Estimates, from a fitted model

Columns: ML-estimated static dielectric constant; ML-estimated Debye temperature θ_D [kelvin]; ML-estimated band gap [eV]; ML-estimated melting temperature [K]
scandium aluminum nitride (Sc0.5Al0.5N) | 20.1, 774, 3.69, 2411
CoNiAu2O5 | 9.8, 311, 1.81, 1346
Sr0.95I0.05HfF6 | 6.8, 269, 8.41, 1172
molybdenum indium oxide (Mo3In2O12) | 6.5, 274, 3.91, 1192
SrBSe4Fe | 12.4, 212, 1.35, 1136
AgBiCrMoO8 | 24.2, 291, 2.02, 1016
TeS2 | 16.2, 177, 1.82, 567
PrIn2ClO4 (P-1, triclinic) | 13.9, 333, 3.25, 1837